Estimated by a model fitted to DFT

SnSe (100) (Pnma) with a triclinic Fe3Al2Si3 (001) overlayer was studied in ML-predicted r2SCAN+rVV10, where its interfacial work of separation equals 1.59 J m-2.